Machine-learning estimates, not calculations

At the estimated r²SCAN+rVV10 level, Pnma Cr3C2(101) on Im-3m Li(110) shows a work of separation (WoS) of 2.1 J/m2.
According to estimated r²SCAN+rVV10, ZrMo$_{2}$(110) on a Rh$_{2}$O$_{3}$(001) substrate (remark: this method failed a lab check: work of separation) has a work of separation (WoS) of 5.6 J/m2.
At the estimated r²SCAN+rVV10 level, Fm-3m LaH2(111) on P63/mmc NiSb(10-10) shows a work of separation (WoS) of 1.5 J/m2.
At the estimated r²SCAN+rVV10 level, Au(110) on a LiZn(110) substrate shows a work of separation (WoS) of 2.7 J/m2.
At the estimated r²SCAN+rVV10 level, Tb(0001) on a BaPd(111) substrate shows a work of separation (WoS) of 1.7 J/m2.
According to estimated r²SCAN+rVV10, NbO(100) on a VTc(110) substrate has a work of separation (WoS) of 4.7 J/m2.
At the estimated r²SCAN+rVV10 level, PdHg(110) on a RbSmSe$_{2}$(10-14) substrate (remark: this method failed a lab check: work of separation) shows a work of separation (WoS) of 0.7 J/m2.
According to estimated r²SCAN+rVV10, TiB(001) on a FeAs$_{2}$(101) substrate (remark: this method failed a lab check: work of separation) has a work of separation (WoS) of 3.7 J/m2.